Surrogate-model predictions

rutile SnO2, niobium in place of one tin atom paired with interstitial sodium by surrogate HSE06 -> fixed-charge binding energy for Nb_Sn(+1) + Na_i(+1) → Nb_Sn–Na_i(+2) -0.25 eV
rock-salt MgO, 1NN complex of a single Sc atom replacing Mg with one Ge atom in place of a host Mg atom by ML-estimated HSE06 -> reaction energy gain for Ge_Mg(0) + Sc_Mg(+1) → Ge_Mg–Sc_Mg(+1) 0.16 eV
zinc-blende AlAs, one Ti atom in place of a host Al atom and F on the As sublattice side by side by ML-HSE06 (remark: shallow levels aren't counted) -> position of the -1/-2 level above the VBM 2.06 eV
4H-SiC, substitutional molybdenum on the silicon sublattice next to an extra, interstitial manganese atom by ML-HSE06 -> fixed-charge binding energy (q = +3) -0.04 eV